ML-r²SCAN gives TiNiCuZn intermetallic [F-43m] a localised surface plasmon Q factor (−ε_1/ε_2) for 633 nm light of 0.00.
ML-r²SCAN gives hafnium nickel platinum antimonide (Hf2Ni3PtSb4) [P-4m2] a localised surface plasmon Q factor (−ε_1/ε_2) for 633 nm light of 0.05.